Predictions of a model fitted to DFT for possibly hypothetical materials:

We ran ML-HSE06 + SOC on Si<sub>0.65625</sub>Ge<sub>0.34375</sub>/Si<sub>0.46875</sub>Ge<sub>0.53125</sub> on Si<sub>0.5625</sub>Ge<sub>0.4375</sub>(110) (remark: this method failed a lab check) and found that its hole barrier from the first layer into the second is -0.16 eV. We ran ML-r2SCAN on amorphous 73.4TiO<sub>2</sub>-17.1Ga<sub>2</sub>O<sub>3</sub>-9.5In<sub>2</sub>O<sub>3</sub> (mol%) (remark: a learned potential made the glass) and found that its static dielectric constant is 21.5.